Surrogate-model predictions

Task: estimate the ML-r2SCAN+rVV10 result for a RuAl (110) coating on Al-terminated 211 MAX-structured Ti2AlN (0001) (remark: this method has passed no lab check, and failed one on pairs that react).
Answer: work of separation 4.09 J/m²

Task: estimate the ML-r2SCAN+rVV10 result for a cubic Ir (111)/α-W (100) junction.
Answer: work of separation 6.19 J/m²

Q: What does ML-r2SCAN+rVV10 give for a V (110) coating on TiO2 (001) (anatase type) (remark: this method failed a lab check: a work of adhesion's change between two substrates)?
A: The work of separation is 2.99 J/m².

Q: What does ML-r2SCAN+rVV10 give for a hexagonal Pd2Ge (10-10)/cubic LaSe (100) junction?
A: The work of separation is 2.09 J/m².

Task: estimate the ML-r2SCAN+rVV10 result for a tetragonal Zr2Si (001)/trigonal Ho2O2Se (0001) junction (remark: this method failed a lab check: work of separation).
Answer: work of separation 2.22 J/m²

Q: What does ML-r2SCAN+rVV10 give for a tetragonal LaOBr (001)/tetragonal SrS2 (001) junction?
A: The work of separation is 0.59 J/m².

Q: What does ML-r2SCAN+rVV10 give for a monoclinic TaSb2 (001)/monoclinic ZnV2O6 (10-1) junction (remark: this method failed a lab check: work of separation)?
A: The work of separation is 2.08 J/m².

Task: estimate the ML-r2SCAN+rVV10 result for Pm-3m HoHg(111) on P6/mmm YCo5(11-21).
Answer: work of separation 3.24 J/m²